At the ML-r2SCAN level, Mg3CdS4 (#215) shows a summed IR intensity ΣI_IR of 2818 km/mol.
At the ML-r2SCAN level, Ca3B2N4 (#19) shows a summed IR intensity ΣI_IR of 8336 km/mol.
At the ML-r2SCAN level, AcLaF6 (#221) shows a summed IR intensity ΣI_IR of 2518 km/mol.
According to ML-r2SCAN+U and HSE06, V4ZnFeO12 (C2) has a summed IR intensity ΣI_IR of 19733 km/mol.
According to ML-r2SCAN, K3MoO3(VO4) (C2/m) has a summed IR intensity ΣI_IR of 5992 km/mol.
According to ML-r2SCAN+rVV10 and r2SCAN, MgBr2 (R-3m) has a summed IR intensity ΣI_IR of 591 km/mol.
According to ML-r2SCAN, PbFCl-type ErOCl has a summed IR intensity ΣI_IR of 1584 km/mol.
According to ML-r2SCAN, ScAgS2 (P21) has a summed IR intensity ΣI_IR of 2461 km/mol.
According to ML-r2SCAN+rVV10 and r2SCAN, RbPt2S3 (#166) has a summed IR intensity ΣI_IR of 424 km/mol.
According to ML-r2SCAN, K3CuSn4 (#59) has a summed IR intensity ΣI_IR of 431 km/mol.
According to ML-r2SCAN+rVV10 and r2SCAN, Ga2Te5 (#36) has a summed IR intensity ΣI_IR of 1844 km/mol.
According to ML-r2SCAN+U and HSE06, SrNiFeF7 (#9) has a summed IR intensity ΣI_IR of 2726 km/mol.